Surrogate-model predictions

Formula	Functional	Remark	Ideal work of separation (W$_{sep}$) [J/m^2]
tetragonal TaO$_{2}$(110)/tetragonal CoPt(100) interface	ML-estimated r2SCAN+rVV10	-	1.99
cubic Li$_{3}$NbO$_{4}$(100)/tetragonal InGaAs$_{2}$(001) [zincblende (100)] interface	ML-estimated r2SCAN+rVV10	-	0.67
orthorhombic ZrPtGe(100)/cubic TiRu(100) interface	ML-estimated r2SCAN+rVV10	-	4.54
hexagonal ThIr$_{5}$(10$\bar{1}$0)/hexagonal MgMoN$_{2}$(10$\bar{1}$0) interface	ML-estimated r2SCAN+rVV10	this method failed a lab check: work of separation	2.59
cubic PdCu$_{3}$(111)/trigonal La$_{2}$O$_{3}$(0001) interface	ML-estimated r2SCAN+rVV10	this method failed a lab check: work of separation	0.96
tetragonal Si$_{3}$Ge(110) [diamond structure (100)]/tetragonal SrZnF$_{4}$(001) interface	ML-estimated r2SCAN+rVV10	-	0.83
Fddd TiSi2(001) on Fm-3m Cu(111)	ML-estimated r2SCAN+rVV10	-	2.99
tetragonal YB$_{4}$(001)/cubic Bi$_{2}$Ir$_{2}$O$_{7}$(100) interface	ML-estimated r2SCAN+rVV10	-	3.63
cubic TiNiSn(100)/orthorhombic PbZrO$_{3}$(001) interface	ML-estimated r2SCAN+rVV10	-	1.63
tetragonal WSi$_{2}$(001)/tetragonal MgSb$_{2}$O$_{6}$(001) interface	ML-estimated r2SCAN+rVV10	this method failed a lab check: work of separation	3.9
orthorhombic K$_{2}$PtS$_{2}$(001)/tetragonal CuAlTe$_{2}$(110) interface	ML-estimated r2SCAN+rVV10	-	0.33
Pnma PdSi(011) on Pmn21 Ag3PSe4(110)	ML-estimated r2SCAN+rVV10	this method failed a lab check: work of separation	1.14
cubic TiW(100) [bcc (100)]/cubic KZnF$_{3}$(100) interface	ML-estimated r2SCAN+rVV10	this method failed a lab check: work of separation	1.78
Fm-3m Pt(100) on C2/m TaAs2(20-1)	ML-estimated r2SCAN+rVV10	-	3.53
orthorhombic GaO$_{2}$H(100)/rhombohedral Ba$_{3}$Nb$_{2}$O$_{8}$(01$\bar{1}$2) interface	ML-estimated r2SCAN+rVV10	-	0.69
hexagonal Ta$_{3}$AlC$_{2}$(0001)/tetragonal RuO$_{2}$(100) interface	ML-estimated r2SCAN+rVV10	-	4.92